Y2CoFeO6 in R-3, (11-20) surface, from the bulk band edges
functional: ML-DFT-HSE06
electron affinity: 3.66 eV

(01-15) Sm3YPt4O14 surface in R-3m, from the bulk band edges
functional: ML-r2SCAN+rVV10
remark: 4f levels left out
electron affinity: 3.72 eV

(01-114) BaNb2O3(PO4)2 surface in R-3c, from the bulk band edges
functional: ML-DFT-HSE06
electron affinity: 5.20 eV

(3 1 -3) CrPo2SbTe2S4 surface in C2/m, from the bulk band edges
functional: ML-DFT-HSE06
electron affinity: 4.41 eV

(1 0 1) EuCuSF surface in P4/nmm, from the bulk band edges
functional: ML-DFT-HSE06
electron affinity: 1.58 eV

(0 1 1) Ba2SnTe2Se2 surface in P21/m, from the bulk band edges
functional: ML-r2SCAN+rVV10
electron affinity: 3.38 eV

(1 1 1) Zn2PdF8 surface in C2/m, from the bulk band edges
functional: ML-DFT-r2SCAN
electron affinity: 7.25 eV

(10-11) ordered Ba0.5Ca0.5MnO3 surface in P63/mmc, from the bulk band edges
functional: ML-DFT-HSE06
electron affinity: 2.69 eV

(1 3 0) BaPb4S5 surface in Pmc21, from the bulk band edges
functional: ML-DFT-r2SCAN
electron affinity: 3.26 eV

Cu2BeGeS4 in I-42m, (001) surface, from the bulk band edges
functional: ML-DFT-HSE06
electron affinity: 3.56 eV

(0 1 0) W2SiC4 surface in Fddd, from the bulk band edges
functional: ML-DFT-HSE06
electron affinity: 4.26 eV

(1 1 0) ZnSnNb2O8 surface in P2, from the bulk band edges
functional: ML-DFT-HSE06
electron affinity: 4.84 eV

(0 1 -1) MnS2F2 surface in P-1, from the bulk band edges
functional: ML-r2SCAN+rVV10
electron affinity: 4.09 eV

(1 0 0) BaLi6B6Te10S3 surface in C2, from the bulk band edges
functional: ML-DFT-HSE06
electron affinity: 3.12 eV

(1 0 0) RbAuTe4 surface in P4/nbm, from the bulk band edges
functional: ML-r2SCAN+rVV10
electron affinity: 4.40 eV

(1 5 1) Mg11Te6S5 surface in Amm2, from the bulk band edges
functional: ML-DFT-r2SCAN
electron affinity: 3.33 eV